Machine-learning estimates, not calculations

Task: estimate the estimated r²SCAN+rVV10 result for Ti₂AlN(0001) (P6₃/mmc)/TmMg(100) (Pm-3m).
Answer: interfacial work of separation 3.07 J m-2

Q: What does estimated r²SCAN+rVV10 give for Ta₂B(101) (I4/mcm)/La₂O₂S(01-11) (P-3m1) (remark: this method failed a lab check: work of separation)?
A: The interfacial work of separation is 1.99 J m-2.

Q: What does estimated r²SCAN+rVV10 give for Pm-3m ScAl3(111) on Pm-3m LaB6(111)?
A: The interfacial work of separation is 2.82 J m-2.

Q: What does estimated r²SCAN+rVV10 give for ScB₁₂(100) (Fm-3m)/HoMg(110) (Pm-3m)?
A: The interfacial work of separation is 3.5 J m-2.

Task: estimate the estimated r²SCAN+rVV10 result for the Pd(111)/B-terminated aluminium diboride-type ScB₂(0001) interface (remark: this method has passed no lab check, and failed one on pairs that react).
Answer: interfacial work of separation 4.68 J m-2

Task: estimate the estimated r²SCAN+rVV10 result for Pb₂O₃(10-1) (P2₁/c)/ZrOS(110) (P2₁3).
Answer: interfacial work of separation 1.3 J m-2

Q: What does estimated r²SCAN+rVV10 give for P42/mnm TiO2(110) on Pnma BiF3(101)?
A: The interfacial work of separation is 0.85 J m-2.

Task: estimate the estimated r²SCAN+rVV10 result for MgGeP₂(001) (I-42d)/TlBr(100) (Pm-3m).
Answer: interfacial work of separation 0.42 J m-2

Q: What does estimated r²SCAN+rVV10 give for YGe₃(010) (Cmcm)/AlSb(100) (F-43m) (remark: this method failed a lab check: work of separation)?
A: The interfacial work of separation is 1.98 J m-2.

Task: estimate the estimated r²SCAN+rVV10 result for Na₂Te(110) (Fm-3m)/AlGaN₂(100) (Pmc2₁) [wurtzite (11-20)].
Answer: interfacial work of separation 0.49 J m-2

Q: What does estimated r²SCAN+rVV10 give for Pm-3m RuAl(100) on Fm-3m NaI(110) (remark: this method failed a lab check: work of separation)?
A: The interfacial work of separation is 1.09 J m-2.

Task: estimate the estimated r²SCAN+rVV10 result for TmIn₃(100) (Pm-3m)/TiAl(001) (P4/mmm).
Answer: interfacial work of separation 3.43 J m-2

Task: estimate the estimated r²SCAN+rVV10 result for ScRh₃(100) (Pm-3m)/MgSc₂S₄(100) (Fd-3m) (remark: this method failed a lab check: work of separation).
Answer: interfacial work of separation 2.32 J m-2

Task: estimate the estimated r²SCAN+rVV10 result for SrSn(001) (Cmcm)/MoSi₂(101) (I4/mmm).
Answer: interfacial work of separation 1.57 J m-2

Task: estimate the estimated r²SCAN+rVV10 result for Y₃Ge₄(001) (Cmcm)/ZrGe₂(010) (Cmcm).
Answer: interfacial work of separation 2.13 J m-2

Q: What does estimated r²SCAN+rVV10 give for BaAu₂O₄(112) (I4₁/a)/ScVO₄(101) (I4₁/amd)?
A: The interfacial work of separation is 1.4 J m-2.